Predictions of a model fitted to DFT for materials that may not exist:

* orthorhombic ZnCu6Ti in #25: ML-r2SCAN+rVV10 cohesive energy 3.98 eV/atom
* Ca2Gd3Zn12Ag in P4mm: ML-r2SCAN+rVV10 cohesive energy 2.53 eV/atom
* orthorhombic Zn8Mn11 in #62: ML-r2SCAN cohesive energy 2.58 eV/atom
* rhombohedral Cr3V4Sc3N4O6 in #166: ML-r2SCAN cohesive energy 6.03 eV/atom
* tetragonal Mg5Rb6Br2F14 in #107: ML-r2SCAN+rVV10 cohesive energy 4.39 eV/atom
* Mn16Ru47Ga in Cm: ML-r2SCAN cohesive energy 5.46 eV/atom
* monoclinic Sn2Fe4Nb3HfTe2 in #9: ML-r2SCAN+rVV10 cohesive energy 5.07 eV/atom
* YMg2Pt4Al in R-3m: ML-r2SCAN cohesive energy 5.24 eV/atom
* monoclinic ScNa3Cl8 in #12: ML-r2SCAN+rVV10 cohesive energy 3.39 eV/atom
* MnHfN2 in P3m1: ML-r2SCAN cohesive energy 6.09 eV/atom
* cubic Tl14In6Hg10Sb2Ir in #195: ML-r2SCAN+rVV10 cohesive energy 2.09 eV/atom
* rhombohedral MgSiB2O6 in #148: ML-r2SCAN cohesive energy 6.41 eV/atom
* monoclinic Rh14Rb4Se21 in #12: ML-r2SCAN cohesive energy 4.04 eV/atom
* orthorhombic Sb4Te2Pb2SeS5 in #26: ML-r2SCAN+rVV10 cohesive energy 3.20 eV/atom
* monoclinic UCu2K2S4 in #12: ML-r2SCAN cohesive energy 4.26 eV/atom
* SiCO4 in P2/c: ML-r2SCAN cohesive energy 6.09 eV/atom
* cubic Pd3Co2B in #212: ML-r2SCAN cohesive energy 4.71 eV/atom
* trigonal GaMn8V3 in #156: ML-r2SCAN cohesive energy 3.54 eV/atom
* hexagonal Al6Ta7B28 in #175: ML-r2SCAN cohesive energy 6.55 eV/atom
* hexagonal MnCo6Ge4Al2 in #191: ML-r2SCAN cohesive energy 4.34 eV/atom
* monoclinic PdCu4In4Zn4Nb3 in #8: ML-r2SCAN cohesive energy 3.53 eV/atom
* orthorhombic Fe8NaO14 in #26: ML-r2SCAN cohesive energy 5.00 eV/atom
* monoclinic RhCo3Te8 in #12: ML-r2SCAN+rVV10 cohesive energy 3.65 eV/atom
* triclinic GeBN2I in #1: ML-r2SCAN+rVV10 cohesive energy 5.07 eV/atom
* Y2GeP in R-3m: ML-r2SCAN+rVV10 cohesive energy 5.42 eV/atom
* tetragonal Zn2Fe4Cr in #136: ML-r2SCAN cohesive energy 3.47 eV/atom
* tetragonal ZnRh3W2 in #123: ML-r2SCAN cohesive energy 5.90 eV/atom
* monoclinic Bi9Er6Br8O11F15 in #8: ML-r2SCAN cohesive energy 4.79 eV/atom
* trigonal CdCuMgP2 in #156: ML-r2SCAN cohesive energy 2.96 eV/atom
* orthorhombic CoPd2Zr in #59: ML-r2SCAN cohesive energy 5.20 eV/atom
* monoclinic Pb2Rh3Zr2 in #12: ML-r2SCAN cohesive energy 5.33 eV/atom
* triclinic Sr2Ba3I5F5 in #1: ML-r2SCAN+rVV10 cohesive energy 4.70 eV/atom